Estimates, from a fitted model

For each compound: ML-estimated refractive index; ML-estimated atomic volume Ω [Å³]; ML-estimated melting point [kelvin]
KFeSi3Se8: 2.40 26 1000
CuHgSeI: 2.75 28 860
Nd2MnNiO6 (No. 62): 2.42 11.4 1900
BMn2NaO6 (No. 19): 2.27 10.5 1300
Na2SrSiO4: 1.62 13.4 1700
Mg0.9Ca0.1O: 1.75 9.8 2500
Sc0.29Ga0.71N: 2.37 12.1 2100
Tl2MnS2O14H12: 1.61 11.2 580